Approximate values: calculated results with some random noise added.

For Se on As's site next to Sn on Ga's site in zinc-blende GaAs (F-43m), approximate r2SCAN meta-GGA gives the lowest obtained energy ΔE_min at 4.7 Å defect spacing and charge +2, measured from the closest-pair configuration as -0.2 eV.
For In0.5625Al0.4375As/Al0.375Ga0.625As0.3125Sb0.6875 on InP(001), we find the approximate HSE06 + SOC conduction band offset of Al0.375Ga0.625As0.3125Sb0.6875 with respect to In0.5625Al0.4375As to be about 0.62 eV.
Note on the complex formed by a Ti-for-Al substitution and an Y-for-Al substitution in wurtzite AlN (P6_3mc, No. 186): Eb (energy cost of separating the pair) for neutral defects with approximate HSE06 hybrid DFT is 0.31 eV.
Checked the approximate r2SCAN meta-GGA segregation energy from bulk Ge for Sn in place of Ge or Si at the interface of Ge on Si(001) (0.84×10¹⁴ per cm²) and got about 0.1 eV.
Using approximate r²SCAN with HSE06 band edges, we find that the barrier height ΦBp for the silicon(001)/platinum silicide interface, with Zn segregated at the interface (remark: this method failed its lab check) is about 1.04 eV.
Applied to manganese sitting on aluminum or gallium sites where the Al0.25Ga0.75As layer meets the underlying GaAs(001) (1.56×10¹⁴ per cm²), approximate HSE06 hybrid DFT gives the energy to transfer the dopant from the Al0.25Ga0.75As interior to the interface as 0.0 eV.
Estimated Eb (energy cost of separating the pair) for neutral defects for the complex formed by a Si-for-In substitution and a Zn-for-In substitution in c-In2O3 (approximate HSE06 hybrid DFT): 2.3 eV.
At the approximate HSE06 hybrid DFT level, the Eb (energy cost of separating the pair) for neutral defects for the complex formed by a C-for-P substitution and a Sn-for-In substitution in zinc-blende InP (F-43m, No. 216) is about 1.1 eV.
For Mg on Ti's site next to N on O's site in anatase TiO2 (I41/amd), the metastable charge-state transition level (2+/+) referenced to the VBM expected from approximate r2SCAN meta-GGA is 1.80 eV.
The charge-state transition level (+/0) referenced to the VBM obtained with approximate PBE0 for a vacancy of Hf next to interstitial H in monoclinic HfO2 (P21/c) (remark: the host may rearrange around v_Hf–H_i(+1); the host may rearrange around v_Hf–H_i(0)) is 1.13 eV.
